Surrogate-model predictions

4H-CSi (P6<sub>3</sub>mc, hexagonal), boron-tellurium pair (B<sub>Si</sub>–Te<sub>Si</sub>)
functional: ML-predicted DFT-HSE06
remark: shallow levels aren't counted
transition level above valence band (0/-1): 2.68 eV